Estimates, from a fitted model

Columns: ML-estimated bulk modulus B [GPa]; ML-estimated polycrystalline Young's modulus [gigapascals]; ML-estimated average volume per atom [Å³]
P7Pt12Tm2 = 194 124 15.69
BaH2O5Se = 40.6 48.8 13.19
Ir2Sb = 214 179 16.70
FeAs2O4 = 47.0 56 14.32
Gd2Ge3Ni = 90 127 19.64
KSi2SnO6 = 78 114 13.50
SiTi3 = 127 185 15.87
Cr3Ge2 = 116 170 13.51
Li0.7Cs0.3Cl = 21.4 27.9 24.5
ClH4NP4Se6 = 15.3 20.1 20.1
Ag0.75Kr0.25 = 68 58 19.04
Ga2Se0.2Te2.8 = 33.1 44.1 30.7
OPt2Zr4 = 181 136 17.22
ZnCr2Ge2Pd10 = 165 159 14.62
Ga2Fe3Mn3O12 = 179 187 10.46
TiN2 = 306 472 8.62
O5SeSn2Tl2 = 46.2 60 18.83
Cu3F = 109 101 11.95
Au4Ga3LaSb9 = 71 74 24.5
Na0.54Ca0.2Mg0.46Ti0.8Si2O6 (C2/c) = 121 160 11.23
B2Si2Y = 132 210 13.63
KReTe4 (Pnma) = 18.5 21.6 33.9
Er2Te2O7 = 89 103 14.60
K10Ce3Cl19 = 18.6 22.9 32.4
BGe4LuO13Sr2 = 106 123 13.19
BaIn2P4Ti2 = 63 97 22.1
CoGeV2 = 190 231 12.96
Cd2Ge = 59 66 22.7
Cu2MgO4 = 136 165 10.07
Mn17S15 = 59 66 19.60
Eu0.2Sr0.8 = 11.9 14.5 53.5
Li2Mg2Si11SrY12 = 73 125 22.7